Note: every value here is a machine-learned estimate of the named method's result; none was calculated or measured. Some random noise has been added.

Q: What is the surrogate HSE06 neutral-state binding energy for an interstitial Mo atom directly beside Ca occupying one Ge site in Ge (Fd-3m)? A: about 2.0 eV.
Here the neutral-state binding energy for an interstitial Mn atom paired with one Fe atom in an interstitial position at nearest-neighbour distance in SiGe is given by surrogate HSE06 as 1.15 eV.
Checked the surrogate r2SCAN+rVV10 relaxed work of separation (cost per unit area of detaching the film, with the impurity on the more favourable face) for the Ni(001)/rock salt-type TaN(001) boundary decorated with a sheet density of 1.2e15 Cr atoms per cm² (remark: this method has passed no lab check, and failed one on pairs that react) and got 4.1 J/m2.
System: TiN(001) on V2C(110) (ζ-Fe2N structure) with 0.29 ML of S between them (remark: this method has passed no lab check, and failed one on pairs that react); functional: surrogate r2SCAN+rVV10; work of separation (relaxed separated slabs minus the joined interface, per unit area, with the impurity on its preferred side): 1.0 J/m2.
With exchange and correlation described by surrogate HSE06, the full dissociation energy (cost of separating the cluster into a vacancy and individual dopants, all neutral) for a vacancy whose nearest neighbours include one Sn and two Be in Si (Fd-3m) is 4.1 eV.
The surrogate HSE06 result for the defect-pair binding energy of the nearest-neighbour pair of substitutional Si on the O site and Cu at an interstitial site in Y2O3 (remark: all defects neutral) is 4.1 eV.
